* TcGa2Mg3Cl11 in P-42m: ML-r²SCAN+rVV10 (remark: without LO-TO splitting) highest phonon wavenumber at q = 0 (without LO–TO splitting) 371 cm^-1
* BPSe2S2 in P222: ML-r²SCAN+rVV10 (remark: without LO-TO splitting) highest phonon wavenumber at q = 0 (without LO–TO splitting) 753 cm^-1
* MnSrTlBr5 in C2/c: ML-r²SCAN+U+rVV10 (remark: without LO-TO splitting) highest phonon wavenumber at q = 0 (without LO–TO splitting) 212 cm^-1
* FeTlO3 in Pnma: ML-r²SCAN+U (remark: without LO-TO splitting) highest phonon wavenumber at q = 0 (without LO–TO splitting) 598 cm^-1